To the reader: each result here is what a machine-learned model estimates the named functional would give, not a calculation or measurement. Some random noise has been added.

The relaxed work of separation (impurity left on the energetically preferred surface) for an interface holding 12.3 oxygen atoms per square nanometre between Ag(111) and rock salt-type TaN(001) (remark: this method has passed no lab check, and failed one on pairs that react), according to surrogate r²SCAN+rVV10, is 0.7 J/m2.
If you need the relaxed work of adhesion for the CuPd(110)/α-cristobalite-type SiO₂(111) interface after the addition of 0.11 ML of silicon (remark: this method failed a lab check: a work of adhesion's change between two substrates), surrogate r²SCAN+rVV10 gives about 0.8 J/m2.
The surrogate r2SCAN data give the relaxed interfacial work of separation for the Pt₃Sn(111)/S-terminated Ti₂SC(0001) boundary decorated with 1.3e15 atoms/cm² of boron (remark: not checked against measurements) as 1.2 J/m2.
For Ir(111) on B-terminated TiB₂(0001) with boron at 0.56 monolayer coverage where the two meet (remark: not checked against measurements), the surrogate r2SCAN work of separation (relaxed separated slabs minus the joined interface, per unit area, with the impurity on its preferred side) is 3.10 J/m2.
The relaxed adhesion energy (work per area to split the interface, minimized over which surface keeps the impurity) that surrogate r²SCAN+rVV10 assigns to the Co(0001)/baddeleyite-type ZrO₂(1̄11) interface with chlorine at a dose of 3.4e14 cm^-2 (remark: this method failed a lab check: a work of adhesion's change between two substrates) is 0.3 J/m2.
Using surrogate r2SCAN, we find that the work of separation after relaxation for the Au(111)/RuO₂(110) interface after the addition of chlorine at 6.0 atoms per nm² (remark: not checked against measurements) is 0.4 J/m2.
If you need the relaxed separation work (lower of the values for leaving the impurity on the film or on the substrate) for an overlayer of Ru(0001) on MoO₂(100) with carbon impurities at 3.7e14 cm⁻² at the buried interface (remark: this method has passed no lab check, and failed one on pairs that react), surrogate r²SCAN+rVV10 gives 1.7 J/m2.
